{"compound": "In4NP3", "space_group": "Amm2", "system": "N and In on each other's sites, charge: 0", "method": "ML-r²SCAN+rVV10", "energy to exchange two nearby atoms [eV]": 5.08}
{"compound": "Zn5SiBi", "space_group": "P4/mmm", "method": "ML-r2SCAN", "bulk modulus [GPa]": 64}
{"compound": "PbTiO3/Ca0.5Pb0.5Zr0.5Hf0.5O3, (001) orientation, at the in-plane lattice constant of KTaO3", "method": "an ML model of a dielectric-dependent hybrid + SOC", "remark": "this method failed a lab check", "hole barrier from the first layer into the second [eV]": 0.00}
{"compound": "a-GaAsSeS (atomic ratio Ga:As:Se:S = 16:19:50:15)", "method": "ML-r²SCAN+D3", "remark": "a learned potential made the glass", "formation energy [eV/atom]": -0.24}